Machine-learning estimates for materials that may not exist.

amorphous yttrium hafnium aluminum oxide (Hf/(Y+Hf+Al) = 0.12, Al/(Y+Hf+Al) = 0.09) by ML-r2SCAN+rVV10 (remark: a learned potential made the glass) → mass density (ρ) 5.55 g/cm^3